Output of a DFT surrogate

formula, theory, Gibbs energy of GB segregation [eV]
Pt with Al in solid solution (450 K), ML-DFT-r2SCAN, -0.04
Al with Rh in solid solution (400 K), ML-DFT-r2SCAN, -0.52
Pt with Y in solid solution (900 K), ML-DFT-r2SCAN, -0.66
Ni with Si in solid solution (700 K), ML-DFT-r2SCAN, -0.39
Cu with I in solid solution (400 K), ML-DFT-r2SCAN, -1.32
Ta with Al in solid solution (550 K), ML-DFT-r2SCAN, -0.62
Al with Mg in solid solution (550 K), ML-DFT-r2SCAN, -0.32
Te in Co at 400 K, ML-DFT-r2SCAN, -0.88
Pd with Ti in solid solution (600 K), ML-DFT-r2SCAN, -0.02
Cu with Cr in solid solution (400 K), ML-DFT-r2SCAN, -0.32
Cu with P in solid solution (900 K), ML-DFT-r2SCAN, -0.83
P in hcp Co at 600 K, ML-DFT-r2SCAN, -0.79
H in Pd at 700 K, ML-DFT-r2SCAN, -0.11
Ir with Pt in solid solution (750 K), ML-DFT-r2SCAN, -0.31
Al with Zn in solid solution (900 K), ML-DFT-r2SCAN, -0.16
Ba in Ag at 600 K, ML-DFT-r2SCAN, -1.36